According to ML-DFT-r2SCAN, B2 Co5 Mg2 Mo1 (space group P4/mbm, #127) has a bulk modulus of 183 GPa. At the ML-DFT-r2SCAN level, O4 Pt1 V1 (space group C2/m, #12) shows a bulk modulus of 154 GPa. According to ML-DFT-r2SCAN, Al1 K1 Si1 (space group P63/mmc, #194) has a bulk modulus of 36.6 GPa. According to ML-DFT-r2SCAN, Hf8 O8 P2 Ta1 Ti1 (space group Pm, #6) has a bulk modulus of 188 GPa.